Approximate values: calculated results with some random noise added.

Applied to a pair made of the O vacancy and a Sb dopant on a Ge site in rutile germanium dioxide (P4_2/mnm, #136), approximate HSE06 gives the binding energy Eb (> 0 is attractive) for neutral pair from neutral constituents as about 0.83 eV.
The short answer is that the approximate HSE06 binding energy Eb (> 0 is attractive) for neutral pair from neutral constituents for a pair made of an Y dopant on a La site and a F dopant on an O site in hexagonal lanthanum oxide (P-3m1, #164) (remark: a level of F_O(0) may be missing) is about 0.1 eV.
We report the approximate HSE06 binding energy Eb (> 0 is attractive) for neutral pair from neutral constituents for a pair made of a C dopant on a N site and an Al dopant on a B site in h-boron nitride (P6_3/mmc, #194) as about 0.73 eV.
For a pair made of the O self-interstitial and a Hf dopant on a La site in hexagonal lanthanum oxide (remark: a level of Hf_La(0) may be missing), approximate HSE06 gives the binding energy Eb (> 0 is attractive) for neutral pair from neutral constituents as 2.3 eV.
For a pair made of the O self-interstitial and an Y dopant on an Al site in α-alumina (R-3c, #167), the approximate HSE06 binding energy Eb (> 0 is attractive) for neutral pair from neutral constituents is about 0.82 eV.
What does approximate HSE06 give for the binding energy Eb (> 0 is attractive) for neutral pair from neutral constituents of La on Zr's site next to Ta on Hf's site in HfZrO4 (Pc, an ordered alloy)? 4.80 eV.
[approximate HSE06] The binding energy Eb (> 0 is attractive) for neutral pair from neutral constituents for a pair made of the Si vacancy and an O dopant on a C site in 3C-silicon carbide (remark: v_Si can rearrange into a lower defect) is about 5.40 eV.
With exchange and correlation described by approximate HSE06, the binding energy Eb (> 0 is attractive) for neutral pair from neutral constituents for a pair made of Li at an interstitial site and a Mg dopant on a Zn site in wurtzite zinc oxide (P6_3mc, #186) is about 0.05 eV.
Modelling a pair made of H at an interstitial site and H at an interstitial site in diamond cubic silicon (Fd-3m, #227) with approximate HSE06, one finds that the binding energy Eb (> 0 is attractive) for neutral pair from neutral constituents is about 2.41 eV.
The value we adopt for the approximate HSE06 binding energy Eb (> 0 is attractive) for neutral pair from neutral constituents of Si on Ga's site next to a vacancy of O in β-Ga2O3 (C2/m) is about -1.14 eV.
Property: binding energy Eb (> 0 is attractive) for neutral pair from neutral constituents; system: a pair made of an Al dopant on a B site and an Al dopant on a B site in h-boron nitride (P6_3/mmc, #194) (remark: Al_B–Al_B(0) has rearranged away from the named sites); approximate HSE06 value: about 0.94 eV.
The approximate HSE06 value of the binding energy Eb (> 0 is attractive) for neutral pair from neutral constituents for a pair made of a Sn dopant on a Ga site and a P dopant on a N site in wurtzite gallium nitride is about 0.29 eV.
